Estimates from a network trained on simulations for real and hypothetical materials (not simulated directly):

ML-r2SCAN with HSE06's shift predicts that non-crystalline Si0.68Y0.32O1.183N0.438 (remark: a learned potential made the glass; this method failed a lab check) has an estimated Tauc gap of 5.03 eV.

ML-r2SCAN with HSE06's shift gives amorphous Te61Si39 oxide (remark: a learned potential made the glass; this method failed a lab check) an estimated Tauc gap of 3.71 eV.

ML-r2SCAN with HSE06's shift predicts that amorphous Ta30Ge30Cu28Zr12 oxide (remark: a learned potential made the glass; this method failed a lab check) has an estimated Tauc gap of 4.48 eV.

ML-r2SCAN with HSE06's shift predicts that non-crystalline P32Se41S27 (remark: a learned potential made the glass; this method failed a lab check) has an estimated Tauc gap of 1.98 eV.

ML-r2SCAN with HSE06's shift gives amorphous Ta50Si37Hf13 oxide (remark: a learned potential made the glass; this method failed a lab check) an estimated Tauc gap of 5.02 eV.

ML-r2SCAN with HSE06's shift gives non-crystalline Ga8Te92 (remark: a learned potential made the glass; this method failed a lab check) an estimated Tauc gap of 0.53 eV.

ML-r2SCAN with HSE06's shift predicts that amorphous Al64Nb20B16 oxynitride with 23% N (remark: a learned potential made the glass; this method failed a lab check) has an estimated Tauc gap of 3.81 eV.

ML-r2SCAN with HSE06's shift predicts that non-crystalline (Al2O3)0.388(TiO2)0.561(Ta2O5)0.05 (remark: a learned potential made the glass; this method failed a lab check) has an estimated Tauc gap of 4.26 eV.

ML-r2SCAN with HSE06's shift predicts that non-crystalline Sb22P7Te48S23 (remark: a learned potential made the glass; this method failed a lab check) has an estimated Tauc gap of 0.76 eV.

ML-r2SCAN with HSE06's shift predicts that non-crystalline (Al2O3)0.73(Y2O3)0.21(Bi2O3)0.06 (remark: a learned potential made the glass; this method failed a lab check) has an estimated Tauc gap of 4.87 eV.

ML-r2SCAN with HSE06's shift predicts that amorphous Nb32Sb19Te49 (remark: a learned potential made the glass; this method failed a lab check) has an estimated Tauc gap of 1.36 eV.

ML-r2SCAN with HSE06's shift gives non-crystalline (SiO2)0.582(P2O5)0.184(Na2O)0.149(B2O3)0.085 (remark: a learned potential made the glass; this method failed a lab check) an estimated Tauc gap of 7.10 eV.

ML-r2SCAN with HSE06's shift predicts that non-crystalline Ta4Te86S10 (remark: a learned potential made the glass; this method failed a lab check) has an estimated Tauc gap of 0.52 eV.

ML-r2SCAN with HSE06's shift gives amorphous Al57Hf30Mo13 oxide (remark: a learned potential made the glass; this method failed a lab check) an estimated Tauc gap of 4.03 eV.

ML-r2SCAN with HSE06's shift predicts that non-crystalline (GeO2)0.91(ZnO)0.09 (remark: a learned potential made the glass; this method failed a lab check) has an estimated Tauc gap of 4.53 eV.

ML-r2SCAN with HSE06's shift predicts that non-crystalline Sn22Sb23Te48Se7 (remark: a learned potential made the glass; this method failed a lab check) has an estimated Tauc gap of 0.55 eV.

ML-r2SCAN with HSE06's shift predicts that non-crystalline Ge20As6Se74 (remark: a learned potential made the glass; this method failed a lab check) has an estimated Tauc gap of 1.75 eV.

ML-r2SCAN with HSE06's shift predicts that non-crystalline (HfO2)0.759(ZrO2)0.171(Bi2O3)0.07 (remark: a learned potential made the glass; this method failed a lab check) has an estimated Tauc gap of 4.47 eV.

ML-r2SCAN with HSE06's shift gives amorphous Sb27Se51S22 (remark: a learned potential made the glass; this method failed a lab check) an estimated Tauc gap of 1.30 eV.

ML-r2SCAN with HSE06's shift predicts that non-crystalline In66Ge3Te31 (remark: a learned potential made the glass; this method failed a lab check) has an estimated Tauc gap of 0.35 eV.

ML-r2SCAN with HSE06's shift gives amorphous Ni55Ti29B16 oxide (remark: a learned potential made the glass; this method failed a lab check) an estimated Tauc gap of 4.02 eV.

ML-r2SCAN with HSE06's shift gives non-crystalline (HfO2)0.791(Ta2O5)0.066(ZrO2)0.11(La2O3)0.033 (remark: a learned potential made the glass; this method failed a lab check) an estimated Tauc gap of 5.11 eV.

ML-r2SCAN with HSE06's shift gives non-crystalline (SiO2)0.889(Y2O3)0.056(B2O3)0.056 (remark: a learned potential made the glass; this method failed a lab check) an estimated Tauc gap of 6.89 eV.

ML-r2SCAN with HSE06's shift gives non-crystalline W43Si40S17 (remark: a learned potential made the glass; this method failed a lab check) an estimated Tauc gap of 2.40 eV.

ML-r2SCAN with HSE06's shift predicts that non-crystalline (HfO2)0.576(Al2O3)0.13(SiO2)0.169(SrO)0.124 (remark: a learned potential made the glass; this method failed a lab check) has an estimated Tauc gap of 5.78 eV.

ML-r2SCAN with HSE06's shift gives non-crystalline (Al2O3)0.802(BaO)0.198 (remark: a learned potential made the glass; this method failed a lab check) an estimated Tauc gap of 5.65 eV.

ML-r2SCAN with HSE06's shift predicts that amorphous Zr19Nb17Se64 (remark: a learned potential made the glass; this method failed a lab check) has an estimated Tauc gap of 1.84 eV.

ML-r2SCAN with HSE06's shift predicts that non-crystalline Si0.84Zr0.16O1.106N0.596 (remark: a learned potential made the glass; this method failed a lab check) has an estimated Tauc gap of 4.03 eV.

ML-r2SCAN with HSE06's shift gives non-crystalline (TiO2)0.59(ZrO2)0.41 (remark: a learned potential made the glass; this method failed a lab check) an estimated Tauc gap of 4.16 eV.

ML-r2SCAN with HSE06's shift gives non-crystalline (SiO2)0.63(Al2O3)0.192(B2O3)0.178 (remark: a learned potential made the glass; this method failed a lab check) an estimated Tauc gap of 7.00 eV.

ML-r2SCAN with HSE06's shift predicts that amorphous Mg79Zn21 oxide (remark: a learned potential made the glass; this method failed a lab check) has an estimated Tauc gap of 3.44 eV.

ML-r2SCAN with HSE06's shift predicts that non-crystalline (B2O3)0.436(TiO2)0.496(La2O3)0.068 (remark: a learned potential made the glass; this method failed a lab check) has an estimated Tauc gap of 4.35 eV.